# Neural-network predictions for real and hypothetical materials (not first-principles results)

| crystal | symmetry | functional | elastic anisotropy index Aᵁ |
|---|---|---|---|
| ZrZnSi₂Ni₃Pd₈ | P6₃/mmc, hexagonal | ML-DFT (r2SCAN) | 0.250 |
| magnesium titanium iron boride Mg₂TiFe₅B₂ | P4/mbm, tetragonal | ML-DFT (r2SCAN) | 0.99 |
| ruthenium tin silicide RuSn₂Si₄ | R3̄m, rhombohedral | ML-DFT (r2SCAN) | 1.29 |
| Yb₂Sc₁₂FeBi₂Rh | Pm3̄, cubic | ML-DFT (r2SCAN) | 0.268 |
| strontium palladium silicide SrPdSi | P2₁3, cubic | ML-DFT (r2SCAN) | 0.44 |
| Sr₂MgPd₃Al₄ intermetallic | P4̄m2, tetragonal | ML-DFT (r2SCAN) | 1.11 |
| ScZn₂Si₂As₅ | Pnma, orthorhombic | ML-DFT (r2SCAN) | 0.31 |
| Ni₂MoV intermetallic | P6₃/mmc, hexagonal | ML-DFT (r2SCAN) | 0.189 |